Estimates, from a fitted model

Columns: ML-estimated electron affinity [eV]; ML-estimated band gap [eV]; ML-estimated static dielectric constant; ML-estimated bulk modulus [gigapascals]
Ge6 N11 Pr3: 2.6 3.02 15.5 138
Ag2 Rb1 Sb1: 2.5 0.85 13.0 27.5
Ba7 Ge2 S11: 2.1 2.98 12.9 41.4
BaH5C2SClO6: 1.7 5.45 7.0 26.2
Zn1.49Sn0.51N2: 4.3 1.43 12.3 146
GeH5CI3N2: 3.9 1.81 5.7 10.5
Nd11H15C4SiCl6: 3.1 1.66 14.8 58
GeS0.96Se0.04: 4.0 1.58 20.1 36.2
PtAu2I2N4O4: 4.8 1.57 7.4 21.1
Hf0.5Pb1.5N2: 3.1 0.89 44.2 79
Ba4As1.85P0.75: 1.8 0.87 26.2 32.6
Bi2 Cd1 Se1 Te3: 4.5 0.36 82 37.2
Si2Au: 4.5 0.85 18.1 113
KFe2Br7: 4.6 2.13 6.8 13.3
B3 Br12 Tl1: 3.6 3.49 5.2 8.5
Zn1.19Sn0.81N2: 4.1 1.49 13.2 141